Values estimated by a neural network for possibly hypothetical materials (not simulated directly):

Within ML-r²SCAN+rVV10 with HSE06 band edges, FeCo(110) on top of CaHCl(001) (remark: this method failed a lab check) is found to have an n-type Schottky barrier of 1.87 eV.
TaN(10-10) [P-62m] on top of GeS(100), lattice match 2 was studied in ML-r²SCAN+rVV10 with HSE06 band edges (remark: this method failed a lab check), where its n-type Schottky barrier equals 0.52 eV.
Within ML-r²SCAN+rVV10 with HSE06 band edges, YbSi₂(11-20) on top of ZnSe(110) (remark: this method failed a lab check) is found to have an n-type Schottky barrier of 0.87 eV.
Within ML-r²SCAN+rVV10 with HSE06 band edges, Mn₂Au(001) on top of hexagonal Si₃N₄(0001) (remark: this method failed a lab check) is found to have an n-type Schottky barrier of 4.01 eV.